{"compound": "AcScO3", "space_group": "Pnma", "system": "(010) surface", "method": "an ML model of the study of adsorption in HSE06 (starting from r2SCAN+rVV10's structures)", "adsorption energy of H by HSE06 [eV]": 0.6}
{"compound": "Mg3Si4", "space_group": "I4/mmm", "method": "ML-r2SCAN", "formation energy [eV/atom]": 0.1}
{"compound": "enargite-type Cu3PS4", "system": "magnesium atom occupying a copper lattice site (MgCu), under the most favorable growth conditions for the defect", "method": "ML-r2SCAN with HSE06 band edges", "remark": "further charges may be stable", "formation energy with Fermi level in mid gap [eV]": 1.3}
{"compound": "(001) BaLaZr2I4 surface", "space_group": "I4/mmm", "method": "ML-r2SCAN", "work function [eV]": 2.8}
{"compound": "Pt5Ga3/Ge(001) metal-semiconductor junction", "method": "ML-r2SCAN", "interface energy [J/m²]": 0.3}
{"compound": "(112) Ca5Eu2SiSe8S surface", "space_group": "I-4", "system": "from the bulk band edges", "method": "ML-r2SCAN+rVV10", "ionization potential [eV]": 3.6}
{"compound": "CdCl2(0001)/Si2N2O(010) heterostructure", "method": "ML-r2SCAN+rVV10 with HSE06 band edges", "valence offset (film less substrate) [eV]": -1.6}
{"compound": "amorphous SiO2/HfO2 with a mixed-oxide dipole layer (75% P, 25% Na)", "method": "ML-r2SCAN", "remark": "a learned potential made the glass; this method failed a lab check; the HfO2 is largely crystalline", "threshold shift [V]": -0.83}
{"compound": "Ba6La2Lu3Sb3Ir6O30", "space_group": "P1", "method": "ML-r2SCAN", "remark": "without LO-TO splitting", "highest zone-center phonon [cm-1]": 734}
{"compound": "CrH14C10SeO3", "space_group": "P3", "method": "ML-r2SCAN+rVV10", "hole mass [m_e]": 23}
{"compound": "Zn15.8Ti14.5Mg12.4O57.3 glass", "method": "ML-r2SCAN with HSE06's shift", "remark": "a learned potential made the glass; this method failed a lab check", "estimated Tauc gap [eV]": 4.2}
{"compound": "La17.9Sc14.7Si8.1O47.4N11.9 glass", "method": "ML-r2SCAN", "remark": "a learned potential made the glass", "formation energy [eV/atom]": -3.1}
{"compound": "(013) ScIn5BPdO6 surface", "space_group": "Immm", "method": "ML-r2SCAN", "work function [eV]": 4.1}
{"compound": "Ag2CdSiTe4", "space_group": "Pmn2_1", "method": "ML-HSE06 with spin-orbit coupling where it matters, over all directions", "electron effective mass [m_e]": 0.13}
{"compound": "(010) SnZrO4 surface", "space_group": "P2/c", "method": "ML-r2SCAN", "ionization potential [eV]": 7.3}
{"compound": "Ca(SbF6)F", "space_group": "P-1", "system": "neutral fluorine-site vacancy (VF), under fluorine-rich conditions", "method": "ML-r2SCAN", "formation energy [eV]": 3.9}
{"compound": "Cd2ZnO3", "space_group": "Imm2", "system": "aluminum atom occupying a zinc lattice site (AlZn)", "method": "ML-HSE06", "remark": "further charges may be stable", "transition level above valence band (+1/0) [eV]": 1.2}
{"compound": "NaHfAlCu2Ge2S6", "space_group": "P-1", "method": "ML-r2SCAN", "electron effective mass [m_e]": 0.5}
{"compound": "LaRuIn", "space_group": "C2/m", "method": "ML-r2SCAN", "resistivity at 300 K [μΩ cm]": 76}
{"compound": "Dy8Fe7Ge12Os7", "space_group": "R-3m", "method": "ML-r2SCAN", "plasma energy in r2SCAN [eV]": 1.4}
{"compound": "(110) In4N3 surface", "space_group": "P4/mmm", "method": "ML-PBEsol", "surface energy [J/m2]": 0.5}
{"compound": "Ta3Ti3CuPN11", "space_group": "P1", "method": "ML-r2SCAN", "bulk modulus [GPa]": 225}
{"compound": "film of TaTe2(20-1) on LaLuO3(100)", "method": "ML-r2SCAN+rVV10 with HSE06 band edges", "remark": "this method failed a lab check", "electron barrier [eV]": 4.7}
{"compound": "Hf24.6W6.5O68.8 glass", "method": "ML-r2SCAN with HSE06's shift", "remark": "a learned potential made the glass; this method failed a lab check", "estimated Tauc gap [eV]": 4.2}
{"compound": "RbYSnO3", "space_group": "P2_1/m", "method": "ML-r2SCAN+rVV10", "estimated band gap [eV]": 2.3}
{"compound": "LaMgZnNbN4", "space_group": "P1", "method": "ML-r2SCAN, quasi-harmonic to first order", "mean linear thermal expansion at 300 K by r2SCAN [10⁻⁶/K]": 7}
{"compound": "(010) RbMnWN3 surface", "space_group": "Cmcm", "method": "ML-r2SCAN+rVV10", "ionization potential [eV]": 1.6}
{"compound": "Al5F11", "space_group": "P1", "system": "fluorine-site vacancy (VF)", "method": "ML-r2SCAN with HSE06 band edges", "remark": "further charges may be stable", "transition level above valence band (0/-1) [eV]": 2.6}
{"compound": "fluorite-type AuGa2", "system": "paired Ga-on-Au and Au-on-Ga antisites, charge: 0", "method": "ML-r2SCAN", "energy to exchange two nearby atoms [eV]": 1.0}
{"compound": "(10-11) Sc2NH2 surface", "space_group": "P-3m1", "method": "ML-LDA", "surface energy [J/m2]": 1.4}
{"compound": "R-3m BaGeF6(11-20) on I-42d CuInS2(110), fit 2", "method": "ML-r2SCAN+rVV10 with HSE06 band edges", "valence offset (film less substrate) [eV]": -5.4}
{"compound": "Ba6IrPd4S4", "space_group": "Pmmn", "method": "ML-r2SCAN", "shear modulus [GPa]": 23}